Ba2MgHf2O7 in P-421m, #113 by ML-r2SCAN => mean electron effective mass 0.65 m_e
FrBa2PaS5 in Immm, #71 by ML-r²SCAN+rVV10 => mean electron effective mass 4.4 m_e
K4MnF6 in R-3c, #167 by ML-r²SCAN+U => mean electron effective mass 0.56 m_e
ordered Cs0.5Na0.5H in P4/nmm, #129 by ML-r2SCAN => mean electron effective mass 0.53 m_e
RbNbMoO6 in Imma, #74 by ML-r2SCAN => mean electron effective mass 1.50 m_e
C3H11N6O3AsS2 in P-1, #2 by ML-r²SCAN+rVV10 => mean electron effective mass 3.8 m_e
C14H5AsO5S2W in P-1, #2 by ML-r²SCAN+rVV10 => mean electron effective mass 5.2 m_e
Sr9Ca2Ni5O20 in R32, #155 by ML-r2SCAN => mean electron effective mass 9.0 m_e